Calculated results with some random noise added

Calculations on As on Ga's site next to Ga on As's site in zinc-blende GaAs with approximate HSE06 yield an energy released by the reaction As_Ga(+1) + Ga_As(-1) → As_Ga–Ga_As(0) of 2.1 eV.
With approximate HSE06, we obtain for the Nb_Mo-V_S pair in molybdenite (MoS2) (P63/mmc) a reaction energy gain for Nb_Mo(-1) + v_S(0) → Nb_Mo–v_S(-1) of 0.41 eV.
Calculations on the In_Ga-In_Ga pair in wurtzite GaN (P63mc) with approximate HSE06 yield a binding energy with pair and constituents neutral of 0.1 eV.
With approximate HSE06, we obtain for Al on Si's site next to Al on Si's site in Si-I a binding energy of the neutral pair of 0.74 eV.
Calculations on a complex of Ti substituting for Zr and La substituting for Zr at nearest-neighbour separation in monoclinic ZrO2 with approximate HSE06 yield a binding energy for La_Zr(-1) + Ti_Zr(-1) → La_Zr–Ti_Zr(-2) of -0.04 eV.
Calculations on a V_Mg vacancy beside a B_Mg substitution in MgO (Fm-3m) with approximate HSE06 yield a binding energy with the Fermi level at mid-gap of 1.78 eV.
Calculations on the nearest-neighbour configuration of N occupying one O site and the Ga_Sn substitutional defect in tetragonal rutile SnO2 with approximate HSE06 (remark: Ga_Sn–N_O(+3) has rearranged away from the named sites; N_O(+4) may not be converged; the host may rearrange around N_O(+4)) yield a fixed-charge binding energy for Ga_Sn(-1) + N_O(+4) → Ga_Sn–N_O(+3) of 3.71 eV.
Calculations on a complex of N on the C site and substitutional S on the C sublattice in 4H-SiC with approximate HSE06 yield a binding energy for all-neutral constituents of 0.65 eV.
Calculations on the first-neighbour pair formed by the Hf-on-Si substitution and an empty O lattice site in quartz (SiO2) (P3221) with approximate HSE06 yield a stabilization energy of the pair in Hf_Si(0) + v_O(0) → Hf_Si–v_O(0) of 0.12 eV.
With approximate HSE06, we obtain for the first-neighbour pair formed by H at an interstitial site and C at a site normally held by Si in beta-Si3N4 (remark: C_Si(-4) can rearrange into a lower defect; some electrons of C_Si(-4) may be the host's own; C_Si(-4) may not be converged) a binding energy at E_F = the conduction band's bottom of 0.13 eV.
With approximate HSE06, we obtain for Al on Si's site next to Ti on Hf's site in hafnon, HfSiO4 a binding energy associated with Al_Si(0) + Ti_Hf(0) → Al_Si–Ti_Hf(0) of 0.39 eV.
Calculations on a complex of one Si atom in place of a host Hf atom and Ca at a site normally held by Hf at nearest-neighbour separation in monoclinic HfO2 (P21/c) with approximate HSE06 (remark: the host may rearrange around Ca_Hf–Si_Hf(0); the host may rearrange around Ca_Hf(0)) yield a binding energy for Ca_Hf(0) + Si_Hf(0) → Ca_Hf–Si_Hf(0) of 1.15 eV.